Estimates, from a fitted model

# ML-estimated band gap [electronvolts]; ML-estimated shear modulus [GPa]; ML-estimated Debye characteristic temperature [K]; ML-estimated elastic modulus E [GPa]; ML-estimated enthalpy of formation [eV/atom]
Li$_{2}$Zn$_{0.9}$Cd$_{0.1}$GeS$_{4}$ = 3.18, 20.8, 342, 55, -1.05
TbMn$_{0.8}$Ga$_{0.2}$O$_{3}$ = 1.60, 70, 447, 181, -3.03
In$_{2}$Fe(AsO$_{4}$)$_{3}$ = 2.84, 39.1, 394, 102, -1.62
ZnW0.48Mo0.52O4 = 3.46, 37.1, 346, 100, -2.02
SrY$_{2}$Ti$_{3}$O$_{10}$ = 3.34, 93, 576, 240, -3.57
CdAuO$_{2}$Cl = 2.36, 20.1, 197, 54, -0.73
Sr3GeBi4TeSe10 = 0.64, 19.3, 181, 48.3, -0.91
Sb$_{0.04}$Bi$_{1.96}$Te$_{3}$ = 0.17, 18.6, 161, 47.6, -0.16
CaAlB$_{0.8}$Cr$_{0.2}$O$_{4}$ = 4.43, 39.6, 543, 103, -3.19
Ba$_{2.4}$Ca$_{0.6}$GeO = 0.64, 23.9, 230, 59, -1.55
LaTmN$_{2}$ = 1.47, 88, 408, 218, -1.80
K4SrMg2V4O15 = 3.42, 28.7, 400, 72, -2.66
Zn$_{0.9}$Cd$_{0.1}$Se = 2.52, 26.6, 262, 71, -0.85
Sr$_{2}$Ca$_{0.7}$Ba$_{0.3}$MoO$_{6}$ = 2.74, 57, 421, 146, -2.90
Co$_{0.15}$Cu$_{0.85}$BiSO = 1.00, 36.0, 262, 88, -0.77
In$_{2}$FeS$_{3.5}$Se$_{0.5}$ = 1.29, 22.6, 249, 59, -0.69